SmSn2WO4F7 [R-3m]
functional: ML-DFT (r2SCAN)
mean lattice thermal conductivity with one isotope of each element at 300 K by the Boltzmann equation in r2SCAN: 1.54 W/(m K)

In7GaTe4S4 [P-1]
functional: ML-r2SCAN+D4
mean lattice thermal conductivity with one isotope of each element at 300 K by the Boltzmann equation in r2SCAN: 1.42 W/(m K)

Cs6Sn2Ge3Pb3 [P-3m1], at 300 K
functional: ML-DFT (r2SCAN)
isotopically pure lattice thermal conductivity: 0.246 W/(m K)

Y2CoTeO6 [C2/c], at 300 K
functional: ML-r2SCAN+U
isotopically pure lattice thermal conductivity: 4.4 W/(m K)

RbTb2Ag3Te5 [Cmcm], temperature: 300
functional: ML-r2SCAN+rVV10
mean lattice thermal conductivity with one isotope of each element at 300 K by the Boltzmann equation in r2SCAN: 0.64 W/(m K)

Mn2CrIn3BiO12 [P42nm], at 300 K
functional: ML-r2SCAN+U
isotopically pure lattice thermal conductivity: 6.3 W/(m K)

K3LaAl15Te6AsP12 [P2], at 300 K
functional: ML-DFT (r2SCAN)
isotopically pure lattice thermal conductivity: 3.22 W/(m K)

SrBeTe2 [P3m1], at 300 K
functional: ML-DFT (r2SCAN)
isotopically pure lattice thermal conductivity: 4.1 W/(m K)